Properties predicted by machine learning for real and hypothetical materials (not simulated directly).

Compound, Symmetry, System, Functional, Remark, Result
tetragonal Ag2ZnBi, "P4/mmm, #123", -, ML-r2SCAN meta-GGA, -, predicted band gap 0.00 eV
"amorphous Ga–Ge–As (43 at.% Ga, 41 at.% Ge and 16 at.% As)", -, -, ML-r2SCAN meta-GGA, a learned potential made the glass, static relative permittivity 20.3
tetragonal MnTi2O6, "P42/mnm, #136", -, ML-r2SCAN+U, -, shear modulus G 123 GPa
tetragonal Sc2AgAu (110) surface, "P4/mmm, #123", -, ML-r2SCAN meta-GGA, -, E_surf 1.23 J/m^2
interface between a-Mg0.5Ti0.5O1.29N0.14 and Si3Ge, -, -, ML-r2SCAN with hybrid band edges, a learned potential made the glass; this method failed a lab check, conduction-edge offset (barrier for electrons) 0.85 eV
rhombohedral Na4La4Ge4Te9S3, "R3m, #160", -, "ML-r2SCAN+rVV10, without spin-orbit coupling, averaged at 300 K, over all directions", -, avg. mh* 0.66 mₑ
orthorhombic HfZrSn4, "Amm2, #38", -, ML-r2SCAN meta-GGA, -, predicted band gap 0.00 eV
amorphous SiMgOx (Si:Mg = 69:31), -, -, ML-r2SCAN meta-GGA, a learned potential made the glass, static relative permittivity 5.58
monoclinic GdIn3O6, "P21/c, #14", "In vacancy (Va_In) diffusion, ion charge: 2, path: the easiest", ML-HSE06 on a learned potential's paths, -, E_mig 1.75 eV
"CaF2(111) grown on ZnAl2O4(100), coincidence cell 2", -, -, ML-r2SCAN+rVV10 with HSE06 band edges, -, VBO (CaF2 − ZnAl2O4) -1.99 eV
tetragonal CsNaPo, "P4/nmm, #129", temperature: 300, ML-r2SCAN+rVV10, -, "isotopically pure average lattice thermal conductivity at 300 K (r2SCAN, BTE) 1.14 W/m·K"
tetragonal Ca3Ga3Co6Pd2C4, "I-4m2, #119", -, ML-r2SCAN meta-GGA, -, bare plasma frequency ωpl 2.14 eV
PbS(100) grown on KHoS2(10-14), -, -, ML-r2SCAN+rVV10 with HSE06 band edges, 4f levels left out, VBO (PbS − KHoS2) 1.38 eV
"Cu2CdGeTe4(001) grown on Si(111), coincidence cell 3", -, -, ML-r2SCAN+rVV10 with HSE06 band edges, -, VBO (Cu2CdGeTe4 − Si) 0.29 eV
tetragonal Pd2RuO6 (111) surface, "P42/mnm, #136", -, ML-r2SCAN meta-GGA, -, workfunction 6.19 eV
crystalline HfYC2/a-SiO2, -, -, ML-r2SCAN meta-GGA, a learned potential made the glass; this method failed a lab check, effective work function of the metal on the dielectric 3.47 eV